Estimates for ideal, clean interfaces

film of NiAl(110) on CdSnAs2(100) | estimated r²SCAN+rVV10 (remark: this method failed a lab check: work of separation) | ideal work of separation (W_sep) 1.46 J/m2